AlZnAsSe (R3m, no. 160), As antisite on the Se site / ML-r2SCAN with HSE06 band edges (remark: further charges may be stable) / transition level above valence band (0/-1): 0.22 eV
Cu2BeSnSe4 (I-4), Be vacancy / ML-r2SCAN with HSE06 band edges (remark: further charges may be stable) / transition level above valence band (0/-1): 0.11 eV
Bi2TbO4Br (P4/mmm, no. 123), Zn atom occupying a Bi lattice site / ML-r2SCAN with HSE06 band edges (remark: further charges may be stable; 4f levels left out) / transition level above valence band (0/-1): 0.52 eV
lutetium orthoniobate (P2/c, no. 13), Y atom occupying a Lu lattice site / ML-r2SCAN with HSE06 band edges (remark: further charges may be stable) / transition level above valence band (0/-1): 4.76 eV
YMg2TaN4 (Pmn21), Ta vacancy / ML-DD-RSH-CAM (remark: further charges may be stable) / transition level above valence band (0/-1): 3.19 eV
aluminium tetraoxycarbide (Cmc2_1, no. 36), Mn atom occupying an Al lattice site / ML-DD-RSH-CAM (remark: further charges may be stable) / transition level above valence band (0/-1): 3.68 eV
BPH4 (Pmmn, no. 59), Tl atom occupying a P lattice site / ML-r2SCAN with HSE06 band edges (remark: further charges may be stable) / transition level above valence band (0/-1): 3.45 eV
MgK2H4 (I4/mmm, no. 139), Li atom occupying a Mg lattice site / ML-r2SCAN with HSE06 band edges (remark: further charges may be stable) / transition level above valence band (0/-1): 1.54 eV
scandium oxide fluoride (P2_1/m, no. 11), N atom occupying an O lattice site / ML-HSE06 (remark: further charges may be stable) / transition level above valence band (0/-1): 2.27 eV
K8N2Te (I4_1md, no. 109), K vacancy / ML-r2SCAN with HSE06 band edges (remark: further charges may be stable) / transition level above valence band (0/-1): 0.72 eV
Na2PtSe2 (Cmc21), P on Se's site / ML-HSE06 (remark: further charges may be stable) / transition level above valence band (0/-1): 1.15 eV
Al3GaN4 (Pmn2_1, no. 31), Zn atom occupying a Ga lattice site / ML-r2SCAN with HSE06 band edges (remark: further charges may be stable) / transition level above valence band (0/-1): 1.12 eV
aurous chloride (I4_1/amd, no. 141), Se atom occupying a Cl lattice site / ML-r2SCAN+rVV10 with HSE06 band edges (remark: further charges may be stable) / transition level above valence band (0/-1): 1.08 eV
zinc carbodiimide (I-42d, no. 122), Zn antisite on the N site / ML-HSE06 (remark: further charges may be stable) / transition level above valence band (0/-1): 3.23 eV
Y2Sr2NaAsS4 (C2/m, no. 12), Sr vacancy / ML-HSE06 (remark: further charges may be stable) / transition level above valence band (0/-1): 0.19 eV
ferroelectric orthorhombic hafnium(IV) oxide, Nb atom occupying a Hf lattice site / ML-DD-RSH-CAM (remark: further charges may be stable) / transition level above valence band (0/-1): 4.83 eV
Mg2Si2As3P (C2, no. 5), Pd atom occupying an As lattice site / ML-HSE06 (remark: further charges may be stable) / transition level above valence band (0/-1): 1.02 eV
AuCoS2 (R-3m, no. 166), vanadium atom occupying a Co lattice site / ML-DD-RSH-CAM (remark: further charges may be stable) / transition level above valence band (0/-1): 1.13 eV
titanium pyroarsenate (C2/c, no. 15), vanadium atom occupying a Ti lattice site / ML-HSE06 (remark: further charges may be stable) / transition level above valence band (0/-1): 2.92 eV
lanthanum dysprosium oxide (Ibca, no. 73), Dy interstitial / ML-r2SCAN with HSE06 band edges (remark: further charges may be stable; 4f levels left out) / transition level above valence band (0/-1): 4.85 eV
Ga4B6O15 (R3), interstitial O / ML-HSE06 (remark: further charges may be stable) / transition level above valence band (0/-1): 2.59 eV
CdSbP (C2), C on P's site / ML-HSE06 (remark: further charges may be stable) / transition level above valence band (0/-1): 0.02 eV
potassium hexahydridoplatinate(IV) (Fm-3m, no. 225), Si atom occupying a H lattice site / ML-r2SCAN with HSE06 band edges (remark: further charges may be stable) / transition level above valence band (0/-1): 3.81 eV
lanthanum orthotantalate (P2/c, no. 13), O vacancy / ML-HSE06 (remark: further charges may be stable) / transition level above valence band (0/-1): 5.07 eV
Ga4Mg2Si5O18 (Cc, no. 9), Ga antisite on the Si site / ML-r2SCAN with HSE06 band edges (remark: further charges may be stable) / transition level above valence band (0/-1): 1.89 eV
SiAg2P3Se7N (P1, no. 1), N vacancy / ML-DD-RSH-CAM (remark: further charges may be stable) / transition level above valence band (0/-1): 1.14 eV
Si2SeS3 (Cm, no. 8), As atom occupying a Si lattice site / ML-HSE06 (remark: further charges may be stable) / transition level above valence band (0/-1): 1.96 eV
changchengite (IrBiS), N atom occupying a S lattice site / ML-r2SCAN with HSE06 band edges (remark: further charges may be stable) / transition level above valence band (0/-1): 0.61 eV
yttrium metaborate (Ibam, no. 72), Pm atom occupying an Y lattice site / ML-r2SCAN with HSE06 band edges (remark: further charges may be stable; 4f levels left out) / transition level above valence band (0/-1): 6.01 eV
WLi4O5 (P-1, no. 2), Ta atom occupying a W lattice site / ML-r2SCAN with HSE06 band edges (remark: further charges may be stable) / transition level above valence band (0/-1): 1.30 eV
PbNaB5O9 (P2_1/c, no. 14), Cl atom occupying an O lattice site / ML-r2SCAN with HSE06 band edges (remark: further charges may be stable) / transition level above valence band (0/-1): 4.82 eV
TlVO9Te2 (P2_12_12_1, no. 19), Si atom occupying a vanadium lattice site / ML-DD-RSH-CAM (remark: further charges may be stable) / transition level above valence band (0/-1): 2.15 eV